Output of a DFT surrogate for materials that may not exist (not calculations)

| Crystal | Symmetry | System | Functional | E_surf [J m⁻²] |
|---|---|---|---|---|
| TiSe2 | P63mc | (10-10) surface | ML-r²SCAN+rVV10 | 0.46 |